Surrogate-model predictions

Calculations on Pm-3m HfIr3(111) on F-43m InSb(111)A with ML-r2SCAN+rVV10 (remark: this method failed a lab check: work of separation) yield a work of separation of 2.52 J/m².

With ML-r2SCAN+rVV10, we obtain for Cmcm NiB(111) with a Pm-3m NbRh<sub>3</sub>(100) overlayer a work of separation of 4.69 J/m².

Calculations on Cmmm Ta5B6(010) on P41212 Ti5Si4(001) with ML-r2SCAN+rVV10 yield a work of separation of 4.58 J/m².

With ML-r2SCAN+rVV10, we obtain for P-3m1 Sb<sub>2</sub>Te(0001) with a Pm-3m PdCu<sub>3</sub>(100) overlayer a work of separation of 1.65 J/m².

With ML-r2SCAN+rVV10, we obtain for Immm RbO(011) with a P6<sub>3</sub>/mmc Nb<sub>2</sub>GaC(0001) overlayer (remark: this method failed a lab check: work of separation) a work of separation of 0.49 J/m².

With ML-r2SCAN+rVV10, we obtain for Fm-3m Pb(111) with a Pbam Y<sub>4</sub>C<sub>5</sub>(100) overlayer a work of separation of 1.25 J/m².

With ML-r2SCAN+rVV10, we obtain for a CuZn(110)/Zr-terminated SrZrO<sub>3</sub>(101) stack (remark: this method failed a lab check: a work of adhesion's change between two substrates) a work of separation of 1.11 J/m².

Calculations on I4/mmm TiH2(101) on Fm-3m KF(100) with ML-r2SCAN+rVV10 (remark: this method failed a lab check: work of separation) yield a work of separation of 0.29 J/m².

Calculations on P6<sub>3</sub>/mmc V<sub>2</sub>GaC(0001) with an I4/mcm Ta<sub>5</sub>Ge<sub>3</sub>(110) overlayer with ML-r2SCAN+rVV10 yield a work of separation of 5.24 J/m².

Calculations on Pnma Sr2Ge(001) on Cmc21 Bi2GeO5(110) with ML-r2SCAN+rVV10 yield a work of separation of 1.95 J/m².

Calculations on a Pd(111)/Ta-terminated Ta<sub>2</sub>N(0001) stack with ML-r2SCAN+rVV10 (remark: this method has passed no lab check, and failed one on pairs that react) yield a work of separation of 5.62 J/m².

With ML-r2SCAN+rVV10, we obtain for Pnma LaYO<sub>3</sub>(001) with an Im-3m Cr(100) overlayer (remark: this method failed a lab check: work of separation) a work of separation of 1.56 J/m².

Calculations on Cmc2<sub>1</sub> BaZnF<sub>4</sub>(010) with an Ama2 Sr<sub>2</sub>SnS<sub>4</sub>(010) overlayer with ML-r2SCAN+rVV10 yield a work of separation of 0.58 J/m².

With ML-r2SCAN+rVV10, we obtain for copper zinc germanium sulfide (001) with a gold(111) overlayer (remark: this method failed a lab check: work of separation) a work of separation of 0.95 J/m².

With ML-r2SCAN+rVV10, we obtain for I4<sub>1</sub>/amd TiO<sub>2</sub>(101) with an I4/mcm W<sub>2</sub>B(101) overlayer (remark: this method failed a lab check: work of separation) a work of separation of 2.28 J/m².

Calculations on P63/m Nb3S4(10-10) on Pnma Ir2Si(010) with ML-r2SCAN+rVV10 yield a work of separation of 2.43 J/m².